compound & space group & method & remark & result \\
\hline
CuC$_{2}$Se$_{2}$O$_{6}$F$_{6}$ homobilayer & - & ML-r2SCAN+rVV10 & this method failed a lab check & separation work 0.202 J/m^2 \\
ScAl6InCu2S13 & P1 & ML-HSE06 & - & high-frequency dielectric constant 4.97 \\
Bi2 Ca4 Te1(001) slab & #122 & ML-r2SCAN+rVV10 & - & γ$_{surf}$ 0.71 J/m^2 \\
Ag1 Lu3 S5 & #193 & ML-HSE06 & - & estimated E$_{gap}$ 2.06 eV \\
tetragonal YSi$_{2}$(001)/orthorhombic CsCuO(100) interface, coincidence cell 3 & - & ML-r2SCAN+rVV10 & this method failed a lab check & interface separation energy 0.78 J/m^2 \\
Ba7 F8 In2 Te6 & #12 & ML-HSE06 & - & estimated E$_{gap}$ 1.71 eV \\
rutile IrO$_{2}$(110) deposited on rhombohedral LiNbO$_{3}$(11-20) & - & ML-r2SCAN+rVV10 with HSE06 band edges & this method failed a lab check & electron Schottky barrier 2.02 eV \\
In0.5625Al0.4375As/CdS on InP(110) & - & ML-HSE06 + SOC & this method failed a lab check & E$_{c}$(CdS) - E$_{c}$(In$_{0.5625}$Al$_{0.4375}$As) -0.45 eV \\